Approximate values: calculated results with some random noise added.

In the case of MoTe2 on WSi2N4, the conduction band offset E_c(MoTe2) − E_c(WSi2N4) from approximate r2SCAN+rVV10 with HSE06 band edges is about -0.6 eV.
Question: For the 2D heterostructure MoTe2/PtSeTe, what is the conduction band offset E_c(MoTe2) − E_c(PtSeTe) in approximate r2SCAN+rVV10 with HSE06 band edges? Answer: about 0.00 eV.
Estimated conduction band offset E_c(MoSe2) − E_c(HfS2) for MoSe2 on HfS2 (approximate r2SCAN+rVV10 with HSE06 band edges): 1.16 eV.
The entry for the 2D heterostructure PtO2/SnSb2Te4 records the approximate r2SCAN+rVV10 with HSE06 band edges conduction band offset E_c(PtO2) − E_c(SnSb2Te4) as about -0.08 eV.
The conduction band offset E_c(MoSeTe) − E_c(Mo0.5W0.5S2) that approximate r2SCAN+rVV10 with HSE06 band edges assigns to the 2D heterostructure MoSeTe/MoxW1−xS2 (x = 0.5) is 0.74 eV.
We report the approximate r2SCAN+rVV10 with HSE06 band edges conduction band offset E_c(SrFI) − E_c(BiI3) for the 2D heterostructure SrFI/BiI3 as about 3.1 eV.
For reference, the approximate r2SCAN+rVV10 with HSE06 band edges conduction band offset E_c(BiITe) − E_c(ZrSSe) for BiITe on ZrSSe is 0.1 eV.
If approximate r2SCAN+rVV10 with HSE06 band edges is used for MoSeS on HfSeS, the resulting conduction band offset E_c(MoSeS) − E_c(HfSeS) is 0.73 eV.
Method: approximate r2SCAN+rVV10 with HSE06 band edges; property: conduction band offset E_c(MoSeS) − E_c(Bi2Te3); structure: the 2D heterostructure MoSeS/Bi2Te3; value: 0.56 eV.
